Calculated results with some random noise added

{"formula": "monoclinic HfO2", "sg": "P21/c", "case": "oxygen vacancy", "xc": "approximate HSE06", "transition level above valence band (+1/0) [eV]": 4.53}
{"formula": "α-quartz SiO2", "case": "complex of C on the Si site and a Cu atom at an interstitial site", "xc": "approximate HSE06", "remark": "the host may rearrange around C_Si–Cu_i(-1); C_Si–Cu_i can rearrange into a lower defect; the host may rearrange around Cu_i(-1)", "charge-conserving binding energy for C_Si(0) + Cu_i(-1) → C_Si–Cu_i(-1) [eV]": 1.65}
{"formula": "c-Si", "case": "Al at a site normally held by Si paired with Sn substituting for Si at nearest-neighbour distance", "xc": "approximate HSE06", "pair binding energy (Al_Si(-1) + Sn_Si(0) → Al_Si–Sn_Si(-1)) [eV]": -0.29}
{"formula": "hexagonal La2O3", "sg": "P-3m1", "case": "nearest-neighbor pair of Al in place of one La atom and an Al_La substitution", "xc": "approximate HSE06", "energy gain upon Al_La(0) + Al_La(+1) → Al_La–Al_La(+1) [eV]": 0.11}
{"formula": "wurtzite GaN", "sg": "P63mc", "case": "nearest-neighbour pair of C substituting for N and the Mn_Ga substitutional defect", "xc": "approximate HSE06", "energy lowering upon pairing, C_N(-1) + Mn_Ga(0) → C_N–Mn_Ga(-1) [eV]": 0.35}
{"formula": "monoclinic ZrO2", "case": "Mg atom occupying a Zr site", "xc": "approximate HSE06", "remark": "the host may rearrange around Mg_Zr(+2); the host may rearrange around Mg_Zr(+1)", "(+2/+1) level measured from the valence band maximum [eV]": 0.01}
{"formula": "α-Al2O3", "case": "C on O's site next to Cl on O's site", "xc": "approximate HSE06", "transition level for +1/0 relative to the VBM [eV]": 3.87}
{"formula": "c-BN", "case": "C on B's site next to C on N's site", "xc": "approximate HSE06", "transition level above valence band (+1/0) [eV]": -0.17}
{"formula": "4H-SiC", "case": "one B atom in place of a host C atom adjacent to substitutional Mg on the Si site", "xc": "approximate HSE06", "remark": "B_C–Mg_Si(+3) can rearrange into a lower defect; B_C–Mg_Si can rearrange into a lower defect", "stabilization energy of the pair in B_C(+1) + Mg_Si(+1) + h⁺ → B_C–Mg_Si(+3) [eV]": 3.22}
{"formula": "cubic GaP", "case": "extra H atom between lattice sites paired with substitutional O on the P site at nearest-neighbour distance", "xc": "approximate HSE06", "complex binding energy for total charge +2 [eV]": 0.61}
{"formula": "beta-Ga2O3", "case": "nearest-neighbor pair of a V_Ga vacancy and Mg in place of one Ga atom", "xc": "approximate HSE06", "remark": "Mg_Ga–v_Ga(-1) has rearranged away from the named sites; Mg_Ga–v_Ga can rearrange into a lower defect; v_Ga can rearrange into a lower defect", "binding energy (positive if they attract) (Mg_Ga(-1) + v_Ga(0) → Mg_Ga–v_Ga(-1)) [eV]": -0.28}
{"formula": "HfZrO4", "sg": "Pc", "case": "complex of F substituting for O and a Hf vacancy, an ordered alloy", "xc": "approximate HSE06", "remark": "the host may rearrange around F_O–v_Hf(0); F_O–v_Hf can rearrange into a lower defect; the host may rearrange around v_Hf(-1); v_Hf can rearrange into a lower defect", "energy released by the reaction F_O(+1) + v_Hf(-1) → F_O–v_Hf(0) [eV]": 1.24}
{"formula": "HfSiO4", "sg": "I41/amd", "case": "B on Si's site next to a vacancy of O", "xc": "approximate HSE06", "remark": "B_Si–v_O(-4) has rearranged away from the named sites; some electrons of B_Si–v_O(-4) may be the host's own; B_Si–v_O(-4) may not be converged; some electrons of v_O(-3) may be the host's own", "association energy for B_Si(-1) + v_O(-3) → B_Si–v_O(-4) [eV]": -1.38}